{"formula": "Ba2Sc2(In2O5)(InO3)2", "sg": "C2/c", "case": "interstitial O, in the growth that favours it most", "xc": "ML-r2SCAN with HSE06 band edges", "remark": "further charges may be stable", "E_form (E_F at midgap) [eV]": 1.83}
{"formula": "CuGeTe3", "sg": "P21/m", "xc": "ML-r2SCAN+rVV10", "enthalpy of formation [eV/atom]": -0.01}
{"formula": "NaAgS", "sg": "P4/nmm", "xc": "ML-r2SCAN", "m_h [m_0]": 0.81}
{"formula": "amorphous Ge19Se47Te34", "xc": "ML-r2SCAN+rVV10", "remark": "a learned potential made the glass", "dens. [g cm⁻³]": 4.76}
{"formula": "AgP3S6", "sg": "P-1", "xc": "ML-r2SCAN+rVV10 and HSE06", "static dielectric constant ε_0": 8.6}
{"formula": "(210) CrFeSi surface", "sg": "Pnma", "xc": "ML-r2SCAN", "work function [eV]": 4.70}
{"formula": "(100) Si9TeP11Ir3 surface", "sg": "Pa-3", "case": "from the bulk band edges", "xc": "ML-HSE06", "ionization potential [eV]": 5.47}
{"formula": "SiGe(110)–Ni2Si interface", "xc": "ML-r2SCAN with HSE06 band edges", "remark": "this method failed a lab check", "n-type barrier height [eV]": 0.64}
{"formula": "NaMnSeSO8", "sg": "P-1", "case": "temp. 300 K", "xc": "ML-r2SCAN", "lattice thermal conductivity κ_l in the absence of isotopic disorder [W m⁻¹ K⁻¹]": 1.69}
{"formula": "cadmium tin arsenide (CdSnAs2)", "sg": "I-42d", "xc": "ML-r2SCAN, quasi-harmonic to first order", "α_V/3 at 300 K (r2SCAN) [ppm/°C]": 5.7}
{"formula": "CdS0.5625Se0.3125Te0.125/InP heterojunction, coherently strained to (001)-oriented InP", "xc": "ML-HSE06 + spin-orbit coupling", "remark": "this method failed a lab check", "CBO (second layer − the first layer) [eV]": 0.23}
{"formula": "GaAs1−xSbx (x = 0.875)/InxGa1−xAs (x = 0.4375) heterojunction, coherently strained to (110)-oriented InP", "xc": "ML-HSE06 + spin-orbit coupling", "remark": "this method failed a lab check", "CBO (second layer − the first layer) [eV]": -0.70}
{"formula": "Pr2Pt2O7 pyrochlore", "case": "neutral V_O, in the oxygen-rich limit", "xc": "ML-r2SCAN+rVV10", "ΔE_f [eV]": 3.05}
{"formula": "CaTi5O11", "sg": "P21/c", "xc": "ML-r2SCAN", "shear modulus [GPa]": 72}
{"formula": "(001) LiRhSnO4 surface", "sg": "Imma", "case": "from the bulk band edges", "xc": "ML-HSE06", "ionization potential [eV]": 6.04}
{"formula": "Se-doped Ir at 650 K", "xc": "ML-r2SCAN", "Gibbs energy of GB segregation [eV]": -1.39}
{"formula": "Re(0001) in contact with BaO(110)", "xc": "ML-r2SCAN+rVV10", "remark": "this method failed a lab check", "ideal work of separation (W_sep) [J m⁻²]": 1.39}
{"formula": "amorphous Hf82Al18 oxynitride with 5% N", "xc": "ML-r2SCAN with HSE06's shift", "remark": "a learned potential made the glass; this method failed a lab check", "predicted E_Tauc [eV]": 4.78}
{"formula": "amorphous La-Si-O-N (cation ratio La:Si = 51:49, N/(N+O) = 0.06)", "xc": "ML-r2SCAN", "remark": "a learned potential made the glass", "ΔE_form [eV/atom]": -3.26}
{"formula": "orthorhombic Co2Si(100)/cubic HfO2(111) stack", "xc": "ML-r2SCAN+rVV10 with HSE06 band edges", "remark": "this method failed a lab check", "n-type barrier height [eV]": 1.99}
{"formula": "amorphous SiO2/HfO2 stack with an oxide layer whose cations are 75% cerium and 25% titanium", "xc": "ML-r2SCAN", "remark": "a learned potential made the glass; this method failed a lab check; the HfO2 is largely crystalline", "V_th shift [V]": -0.449}
{"formula": "CaPtIrO6", "sg": "P-31c", "xc": "ML-r2SCAN+U", "shear modulus [GPa]": 48.7}
{"formula": "Rb3Tl3CdBr8", "sg": "R-3m", "xc": "ML-r2SCAN+U+rVV10", "m_h [m_0]": 2.68}
{"formula": "titanium pyroarsenate (TiAs2O7)", "sg": "P21/c", "xc": "ML-r2SCAN", "m_h [m_0]": 9.1}
{"formula": "amorphous Si-Ta-O-N (cation ratio Si:Ta = 85:15, N/(N+O) = 0.64)", "xc": "ML-r2SCAN", "remark": "a learned potential made the glass", "ε_s": 8.9}
{"formula": "(10-10) BaPd2Ca2 surface", "sg": "P31m", "xc": "ML-r2SCAN", "work function [eV]": 2.36}
{"formula": "perovskite YScO3(100) on a tetragonal Ga2AsP(100) [zincblende (110)] substrate", "xc": "ML-r2SCAN+rVV10 with HSE06 band edges", "VBO (film − the substrate) [eV]": -2.96}
{"formula": "Rb3K2TlF6", "sg": "C2/m", "xc": "ML-r2SCAN", "remark": "without LO-TO splitting", "highest Γ-point phonon frequency [cm^-1]": 282}
{"formula": "β-Al0.25In0.25Ga1.5O3/β-(AlxGa1−x)2O3 (x = 0.375) heterojunction, coherently strained to (−201)-oriented β-In0.25Ga1.75O3", "xc": "an ML model of a dielectric-dependent hybrid + spin-orbit coupling", "remark": "this method failed a lab check", "CBO (second layer − the first layer) [eV]": 0.41}
{"formula": "Nb16Sn5C12", "sg": "P63/mmc", "xc": "ML-r2SCAN", "predicted band gap [eV]": 0.00}
{"formula": "amorphous As32Al11Ge5S52", "xc": "ML-HSE06", "remark": "a learned potential made the glass", "predicted band gap excluding tail states [eV]": 2.48}
{"formula": "In3Co2Si4Sn5Pt6", "sg": "Pmn21", "xc": "ML-r2SCAN", "enthalpy of formation [eV/atom]": -0.45}